ML-r²SCAN+D4 predicts that MgAuAs in Pmn2<sub>1</sub>, no. 31 has a K<sub>0</sub> of 75 GPa.